Machine-learning estimates, not calculations

Calculations on Sr(111) on HfO2(101) (tetragonal zirconia structure) with ML-predicted r2SCAN+rVV10 (remark: this method failed a lab check: a work of adhesion's change between two substrates) yield a work of separation W<sub>sep</sub> of 0.9 J/m^2. Calculations on tetragonal ZrO<sub>2</sub>(001) covered by rhombohedral LaAlO<sub>3</sub>(01-12) with ML-predicted r2SCAN+rVV10 yield a work of separation W<sub>sep</sub> of 1.9 J/m^2. Calculations on Fm-3m Fe3Si(111) on Pm-3m YPt3(100) with ML-predicted r2SCAN+rVV10 yield a work of separation W<sub>sep</sub> of 4.6 J/m^2. With ML-predicted r2SCAN+rVV10, we obtain for chalcopyrite CuBS<sub>2</sub>(110) covered by perovskite NdRhO<sub>3</sub>(001) a work of separation W<sub>sep</sub> of 0.9 J/m^2. With ML-predicted r2SCAN+rVV10, we obtain for Fm-3m Pt(111) on Pnma Sn2S3(001) (remark: this method failed a lab check: work of separation) a work of separation W<sub>sep</sub> of 1.4 J/m^2. With ML-predicted r2SCAN+rVV10, we obtain for B2 ErMg(110) covered by hexagonal Mg(10-10) a work of separation W<sub>sep</sub> of 1.7 J/m^2. Calculations on Cmcm HfSi2(001) on I4/mmm ZrAl3(001) with ML-predicted r2SCAN+rVV10 yield a work of separation W<sub>sep</sub> of 2.5 J/m^2. Calculations on cubic NdSe(100) covered by tetragonal Zr<sub>2</sub>Ni(101) with ML-predicted r2SCAN+rVV10 yield a work of separation W<sub>sep</sub> of 1.9 J/m^2. Calculations on orthorhombic YGe<sub>3</sub>(001) covered by cubic MgAg(111) with ML-predicted r2SCAN+rVV10 yield a work of separation W<sub>sep</sub> of 1.8 J/m^2. Calculations on the interface between Ni(111) and TaN-ended tungsten carbide-structured TaN(10−11) with ML-predicted r2SCAN+rVV10 (remark: this method has passed no lab check, and failed one on pairs that react) yield a work of separation W<sub>sep</sub> of 3.9 J/m^2. Calculations on wolframite InNbO<sub>4</sub>(010) covered by orthorhombic ZrSi(001) with ML-predicted r2SCAN+rVV10 (remark: this method failed a lab check: work of separation) yield a work of separation W<sub>sep</sub> of 1.8 J/m^2. With ML-predicted r2SCAN+rVV10, we obtain for monoclinic Cu<sub>2</sub>SnS<sub>3</sub>(010) covered by tetragonal Ta<sub>3</sub>B<sub>2</sub>(100) (remark: this method failed a lab check: work of separation) a work of separation W<sub>sep</sub> of 3.1 J/m^2. With ML-predicted r2SCAN+rVV10, we obtain for α-Ga(111) covered by B2 VTc(100) a work of separation W<sub>sep</sub> of 4.2 J/m^2. With ML-predicted r2SCAN+rVV10, we obtain for cubic CsPbCl<sub>3</sub>(100) covered by CsCl-type ThTe(110) (remark: this method failed a lab check: work of separation) a work of separation W<sub>sep</sub> of 1 J/m^2. Calculations on wurtz-stannite AgCd<sub>2</sub>GaS<sub>4</sub>(110) covered by cubic YH<sub>2</sub>(111) with ML-predicted r2SCAN+rVV10 (remark: this method failed a lab check: work of separation) yield a work of separation W<sub>sep</sub> of 1.2 J/m^2. Calculations on tetragonal Ba<sub>2</sub>PbO<sub>4</sub>(001) covered by cubic TaC(100) with ML-predicted r2SCAN+rVV10 (remark: this method failed a lab check: work of separation) yield a work of separation W<sub>sep</sub> of 2.3 J/m^2. Calculations on cubic KBr(100) covered by fcc Cu(100) with ML-predicted r2SCAN+rVV10 (remark: this method failed a lab check: work of separation) yield a work of separation W<sub>sep</sub> of 0.4 J/m^2. Calculations on orthorhombic As<sub>2</sub>O<sub>5</sub>(110) covered by cubic GaN(110) with ML-predicted r2SCAN+rVV10 yield a work of separation W<sub>sep</sub> of 1.2 J/m^2. With ML-predicted r2SCAN+rVV10, we obtain for hexagonal Y<sub>5</sub>Ge<sub>3</sub>(10-10) covered by hexagonal NbB<sub>2</sub>(10-11) a work of separation W<sub>sep</sub> of 3.1 J/m^2. With ML-predicted r2SCAN+rVV10, we obtain for fcc Ag(100) covered by cubic LaSb(100) a work of separation W<sub>sep</sub> of 1.3 J/m^2. Calculations on cubic V<sub>3</sub>Ge(110) covered by cubic ZrRu(100) with ML-predicted r2SCAN+rVV10 yield a work of separation W<sub>sep</sub> of 5.5 J/m^2. Calculations on Pm-3m ThRh3(100) on Im-3m Nb(110) with ML-predicted r2SCAN+rVV10 yield a work of separation W<sub>sep</sub> of 5.3 J/m^2. With ML-predicted r2SCAN+rVV10, we obtain for the interface between Zr(0001) and α-silicon nitride-structured Si<sub>3</sub>N<sub>4</sub>(10−10) (remark: this method failed its lab check) a work of separation W<sub>sep</sub> of 3.6 J/m^2. With ML-predicted r2SCAN+rVV10, we obtain for the interface between Cd(0001) and MgCO<sub>3</sub>(10−14) (remark: this method failed a lab check: a work of adhesion's change between two substrates) a work of separation W<sub>sep</sub> of 0.4 J/m^2.